Surrogate-model predictions

- wurtzite AlN, P on N's site next to interstitial Li: estimated HSE06 defect-pair binding energy for P_N(+2) + Li_i(+1) → P_N–Li_i(+3) -0.63 eV